# Neural-network predictions (not calculations)

## stack of two BaBiTe2F monolayers
ML-r2SCAN+rVV10 results
remark: this method failed a lab check
work of separation: 0.308 J/m²

## CsBiSnS4 (P21/c)
ML-r2SCAN+rVV10 results
shear modulus: 12.6 GPa

## Mg2Ru2Si (Cm, monoclinic)
ML-HSE06 results
predicted band gap: 0.00 eV

## C16H14Br2Mo2N6O5 (P-1, triclinic)
ML-r2SCAN+rVV10 results
electron effective mass: 10.0 electron masses

## CdSe1−xTex (x = 0.25)/InxGa1−xSb (x = 0.25) grown on InAs0.5625Sb0.4375(110)
ML-HSE06 with spin–orbit coupling results
remark: this method failed a lab check
electron barrier from the first layer into the second: 0.26 eV

## In5Ir5Ru5Pt2Rh3 (I-4m2, tetragonal)
ML-r2SCAN results
predicted band gap: 0.00 eV

## K3In2GaSe6 (C2)
ML-r2SCAN+rVV10 results
hole mass: 1.35 m_e

## Mg3Pd2Te7 (P-3m1, trigonal)
ML-r2SCAN results
phonon-limited resistivity at 300 K: 76 μΩ cm